Predictions of a model fitted to DFT for materials that may not exist

a-Sr₃₀Si₁₆.₉O₃₁.₉N₂₁.₃ / an ML model of a learned potential / ρ_mass: 4.01 g/cc
a-Se-Si-Sb (24 at.% Si and 8 at.% Sb, balance Se) / an ML model of a learned potential / ρ_mass: 3.55 g/cc
amorphous Ti51As41Mg8 oxide / an ML model of a learned potential / ρ_mass: 3.92 g/cc
a-Si₂₄.₇Y₁₀.₂Ti₁.₅O₅₆.₁N₇.₆ / an ML model of a learned potential / ρ_mass: 3.23 g/cc
amorphous S94Ta6 oxynitride with 15% N / an ML model of a learned potential / ρ_mass: 3.24 g/cc
amorphous Y₁₇.₃Ge₁₂La₈.₃O₆₂.₄ / an ML model of a learned potential / ρ_mass: 5.02 g/cc
amorphous silicon yttrium titanium oxide (Si₀.₅₄Y₀.₂₆Ti₀.₂O₁.₈₇) / an ML model of a learned potential / ρ_mass: 3.32 g/cc
a-Se-As-Ge (32 at.% As and 12 at.% Ge, balance Se) / an ML model of a learned potential / ρ_mass: 4.15 g/cc
amorphous Si17Sb8S63Te12 / an ML model of a learned potential / ρ_mass: 2.74 g/cc
a-Se-Si-Ga (19 at.% Si and 13 at.% Ga, balance Se) / an ML model of a learned potential / ρ_mass: 3.63 g/cc
a-Si₃₀.₈Ta₄.₆O₄₇.₈N₁₆.₈ / an ML model of a learned potential / ρ_mass: 3.23 g/cc
a-S-Ge-Se-Ga-Sb (23 at.% Ge, 9 at.% Se, 6 at.% Ga and 3 at.% Sb, balance S) / an ML model of a learned potential / ρ_mass: 2.89 g/cc
amorphous silicon yttrium scandium aluminum oxide (Si₀.₅₆Y₀.₁₉Sc₀.₁₅Al₀.₁O₁.₇₈) / an ML model of a learned potential / ρ_mass: 3.07 g/cc
amorphous Te52Ta41Ti7 oxide / an ML model of a learned potential / ρ_mass: 5.35 g/cc
a-Si₁₇.₇Al₇.₄Sc₅.₇Ta₄.₆O₆₀.₇N₃.₉ / an ML model of a learned potential / ρ_mass: 3.35 g/cc
amorphous aluminum silicon yttrium lanthanum oxide (Al₀.₃₅Si₀.₃₂Y₀.₁₈La₀.₁₅O₁.₆₆) / an ML model of a learned potential / ρ_mass: 3.76 g/cc
a-As-Te-Ge-S (35 at.% Te, 19 at.% Ge and 6 at.% S, balance As) / an ML model of a learned potential / ρ_mass: 4.91 g/cc
amorphous As36Sb14Te50 / an ML model of a learned potential / ρ_mass: 5.58 g/cc
a-Si₁₇.₈Y₁₃.₉La₇O₅₀.₃N₁₁ / an ML model of a learned potential / ρ_mass: 4.41 g/cc
a-Se-Ge-Si (27 at.% Ge and 10 at.% Si, balance Se) / an ML model of a learned potential / ρ_mass: 3.91 g/cc
amorphous silicon scandium oxide (Si₀.₅₁Sc₀.₄₉O₁.₇₅₅) / an ML model of a learned potential / ρ_mass: 2.94 g/cc
amorphous aluminum tantalum magnesium oxide (Al₀.₄₅Ta₀.₄₄Mg₀.₁₁O₁.₈₈₅) / an ML model of a learned potential / ρ_mass: 5.40 g/cc
a-Se-Sb-Al-Te (17 at.% Sb, 5 at.% Al and 3 at.% Te, balance Se) / an ML model of a learned potential / ρ_mass: 4.69 g/cc
amorphous strontium silicon lanthanum oxide (Sr₀.₃₉Si₀.₃₃La₀.₂₈O₁.₄₇) / an ML model of a learned potential / ρ_mass: 4.50 g/cc
amorphous La61Si29Ti10 oxide / an ML model of a learned potential / ρ_mass: 5.13 g/cc
amorphous La59Se36Sr5 oxide / an ML model of a learned potential / ρ_mass: 5.22 g/cc
amorphous silicon aluminum yttrium oxide (Si₀.₄₇Al₀.₄₁Y₀.₁₂O₁.₇₃₅) / an ML model of a learned potential / ρ_mass: 2.81 g/cc
amorphous Al36Si35Sc29 oxynitride with 20% N / an ML model of a learned potential / ρ_mass: 3.05 g/cc
a-Se-Ge-Al-As (32 at.% Ge, 9 at.% Al and 7 at.% As, balance Se) / an ML model of a learned potential / ρ_mass: 4.41 g/cc
a-Ge-S-Si-Ga-Se (30 at.% S, 21 at.% Si, 12 at.% Ga and 7 at.% Se, balance Ge) / an ML model of a learned potential / ρ_mass: 3.57 g/cc
a-Se-Ge-S (33 at.% Ge and 33 at.% S, balance Se) / an ML model of a learned potential / ρ_mass: 3.23 g/cc
amorphous Si85Al15 oxynitride with 37% N / an ML model of a learned potential / ρ_mass: 2.65 g/cc